A fitted model's guesses for real and hypothetical materials.

ML-r2SCAN with HSE06 band edges predicts that a missing sulfur atom in ZnIn2S4 (zinc thioindate) [Fd-3m] (at the defect's most favorable μ limit) (remark: further charges may be stable) has a defect formation energy with E_F halfway between the VBM and CBM of 0.55 eV. ML-r2SCAN+rVV10 with HSE06 band edges predicts that chlorine incorporated on the sulfur sublattice in ZnGa2P2S [Pmn2_1] (at the defect's most favorable μ limit) (remark: further charges may be stable) has a defect formation energy with E_F halfway between the VBM and CBM of 0.79 eV. ML-r2SCAN with HSE06 band edges predicts that sodium in an interstitial position in Ca3TiO5 [Pnma] (at the defect's most favorable μ limit) (remark: further charges may be stable) has a defect formation energy with E_F halfway between the VBM and CBM of 0.33 eV. ML-r2SCAN with HSE06 band edges predicts that a missing calcium atom in CaMoO4 (calcium molybdenum oxide) [P2/c] (at the defect's most favorable μ limit) (remark: further charges may be stable) has a defect formation energy with E_F halfway between the VBM and CBM of 2.61 eV. ML-r2SCAN with HSE06 band edges gives terbium incorporated on the tin sublattice in BaSnO3 (barium metastannate) [Pm-3m] (at the defect's most favorable μ limit) (remark: further charges may be stable) a defect formation energy with E_F halfway between the VBM and CBM of 1.37 eV. ML-r2SCAN+rVV10 with HSE06 band edges gives magnesium incorporated on the scandium sublattice in Sc2Te3 (scandium sesquitelluride) [R-3m] (at the defect's most favorable μ limit) (remark: further charges may be stable) a defect formation energy with E_F halfway between the VBM and CBM of 0.02 eV. ML-r2SCAN with HSE06 band edges gives a missing strontium atom in SrCu2Se2 [Pnma] (at the defect's most favorable μ limit) (remark: further charges may be stable) a defect formation energy with E_F halfway between the VBM and CBM of -0.25 eV. ML-r2SCAN with HSE06 band edges gives vanadium incorporated on the silver sublattice in RbAg3S2 [C2/m] (at the defect's most favorable μ limit) (remark: further charges may be stable) a defect formation energy with E_F halfway between the VBM and CBM of 1.74 eV. ML-r2SCAN with HSE06 band edges gives nickel incorporated on the strontium sublattice in Sr2VN3 [C2/c] (at the defect's most favorable μ limit) (remark: further charges may be stable) a defect formation energy with E_F halfway between the VBM and CBM of 2.63 eV. ML-r2SCAN with HSE06 band edges gives a native iron interstitial in CuFeO2 (copper(I) ferrite) [R-3m] (at the defect's most favorable μ limit) (remark: further charges may be stable) a defect formation energy with E_F halfway between the VBM and CBM of 3.41 eV. ML-r2SCAN with HSE06 band edges predicts that oxygen incorporated on the nitrogen sublattice in AlN (aluminium nitride) [Fm-3m] (at the defect's most favorable μ limit) (remark: further charges may be stable) has a defect formation energy with E_F halfway between the VBM and CBM of 0.68 eV. an ML model of the study of a defect (r2SCAN, against HSE06's band edges) gives hydrogen in an interstitial position in In3GaO6 [R-3] (remark: further charges may be stable) a defect formation energy at mid-gap under the most favorable growth conditions of -0.27 eV.